Estimates for ideal, clean interfaces

At the surrogate r2SCAN+rVV10 level, a tetragonal SnO2(100)/rhombohedral MgTiO3(10-14) junction shows a work of interfacial separation of 1 J m⁻².
At the surrogate r2SCAN+rVV10 level, a cubic TbHg(110)/cubic ScAl3(110) junction shows a work of interfacial separation of 2.17 J m⁻².
At the surrogate r2SCAN+rVV10 level, a hexagonal Zn(0001)/tetragonal AgYTe2(001) junction (remark: this method failed a lab check: work of separation) shows a work of interfacial separation of 0.46 J m⁻².
At the surrogate r2SCAN+rVV10 level, a hexagonal Ru(0001)/rhombohedral La4Ti3O12(0001) junction (remark: this method failed a lab check: work of separation) shows a work of interfacial separation of 1.51 J m⁻².
According to surrogate r2SCAN+rVV10, a tetragonal WSi2(101)/hexagonal MoC(10-10) junction has a work of interfacial separation of 3.83 J m⁻².
According to surrogate r2SCAN+rVV10, an orthorhombic Cu3Ge(001)/rhombohedral RbSmSe2(10-11) junction (remark: this method failed a lab check: work of separation) has a work of interfacial separation of 0.62 J m⁻².
At the surrogate r2SCAN+rVV10 level, Cmcm Nb2B3(010) on I4/m Ga2Te5(101) (remark: this method failed a lab check: work of separation) shows a work of interfacial separation of 2.7 J m⁻².
At the surrogate r2SCAN+rVV10 level, a fcc Pd(100)/cubic RbI(100) junction (remark: this method failed a lab check: work of separation) shows a work of interfacial separation of 0.74 J m⁻².